Rough figures, taken from calculations and perturbed at random

rhombohedral LaAlO3, substitutional Mg on the Al site and H at an interstitial site side by side by approximate HSE06 -> binding energy for all-neutral constituents 5.12 eV
diamond-cubic Ge (Fd-3m), As at a Ge site paired with Sn replacing a Ge atom by approximate HSE06 -> binding energy (positive if they attract) (between neutral defects) 0.02 eV
α-quartz SiO2, 1NN complex of As on the Si sublattice with the Mg-on-Si substitution by approximate HSE06 (remark: the host may rearrange around As_Si–Mg_Si(+1); the host may rearrange around Mg_Si(0)) -> binding energy for As_Si(+1) + Mg_Si(0) → As_Si–Mg_Si(+1) 0.69 eV
θ-Al2O3 (C2/m), Hf at an Al site next to a missing O atom by approximate HSE06 -> association energy for Hf_Al(-1) + v_O(0) → Hf_Al–v_O(-1) 1.52 eV
bixbyite In2O3 (Ia-3), Zr atom occupying an In site beside Mo at an In site by approximate HSE06 -> stabilization energy of the pair in Mo_In(+1) + Zr_In(+1) → Mo_In–Zr_In(+2) -0.69 eV
monoclinic HfO2, one F atom in place of a host O atom in the first coordination shell of one Ba atom in place of a host Hf atom by approximate HSE06 -> complex binding energy for total charge -1 0.92 eV
zinc-blende GaP, oxygen on the phosphorus site next to a Zn_Ga substitution by approximate HSE06 -> binding energy (positive if they attract) (Fermi level at the conduction band's bottom) -0.26 eV
rock-salt MgO, Ti_Mg-H_i pair by approximate HSE06 -> binding energy of the pair in charge state +2 -0.54 eV
4H-SiC (P63mc), complex of a Be_Si substitution and Ga in place of one Si atom by approximate HSE06 -> charge-neutral pair binding energy 0.48 eV
diamond cubic Si (Fd-3m), Sb on Si's site next to a vacancy of Si by approximate HSE06 -> binding energy (positive if they attract) (Sb_Si(+1) + v_Si(-1) → Sb_Si–v_Si(0)) 1.67 eV
zinc-blende ZnS, Zn vacancy next to the Cl_S substitutional defect by approximate HSE06 -> charge-conserving binding energy for Cl_S(+1) + v_Zn(-2) → Cl_S–v_Zn(-1) 1.6 eV
monoclinic ZrO2 (P21/c), Ge on Zr's site next to La on Zr's site by approximate HSE06 -> charge-conserving binding energy for Ge_Zr(-2) + La_Zr(-1) → Ge_Zr–La_Zr(-3) -0.26 eV
ZrSiO4 (I41/amd), P on Si's site next to a vacancy of O by approximate HSE06 -> binding energy (positive if they attract) (P_Si(+1) + v_O(0) → P_Si–v_O(+1)) 1.25 eV
C (Fd-3m), first-neighbour pair formed by the Ge-on-C substitution and the V_C defect by approximate HSE06 -> pair binding energy (Ge_C(0) + v_C(-2) → Ge_C–v_C(-2)) 7.93 eV
Hf0.5Zr0.5O2 in hafnia's polar orthorhombic form, with Hf and Zr in alternate (001) planes, Ga on Hf's site next to Si on Hf's site by approximate HSE06 -> E_B (neutral) 0.8 eV
wurtzite ZnO (P63mc), nearest-neighbour pair of a vacant Zn site and Al occupying one Zn site by approximate HSE06 -> binding energy (positive if they attract) (between neutral defects) 2.78 eV
SiGe, ordered as zinc blende (the real alloy is random), missing Ge atom beside substitutional P on the Si sublattice by approximate HSE06 (remark: P_Si–v_Ge(-1) can rearrange into a lower defect; P_Si(+1) can rearrange into a lower defect; v_Ge(-2) can rearrange into a lower defect) -> binding energy (positive if they attract) (P_Si(+1) + v_Ge(-2) → P_Si–v_Ge(-1)) 1.6 eV
zinc-blende CdTe, I substituting for Te and an empty Cd lattice site side by side by approximate HSE06 -> binding energy (positive if they attract) (I_Te(+1) + v_Cd(-2) → I_Te–v_Cd(-1)) 0.85 eV
wurtzite GaN (P63mc), nearest-neighbor pair of a F interstitial and a Li atom occupying a Ga site by approximate HSE06 (remark: Li_Ga–F_i(0) can rearrange into a lower defect; Li_Ga–F_i can rearrange into a lower defect; F_i can rearrange into a lower defect) -> binding energy of the 0 complex 2.03 eV